A fitted model's guesses for real and hypothetical materials:

1. Au(111) on AlN(10−10) (wurtzite structure): ML-r²SCAN+rVV10 with HSE06 band edges n-type Schottky barrier 3.37 eV
2. Rh (001) in contact with K-terminated KMgF3 (001): ML-r²SCAN+rVV10 with HSE06 band edges n-type Schottky barrier 5.71 eV
3. Ir (001) in contact with Hf-terminated SrHfO3 (101): ML-r²SCAN+rVV10 with HSE06 band edges n-type Schottky barrier 3.14 eV
4. Ir (001) in contact with YAlO3 (100): ML-r²SCAN+rVV10 with HSE06 band edges n-type Schottky barrier 3.81 eV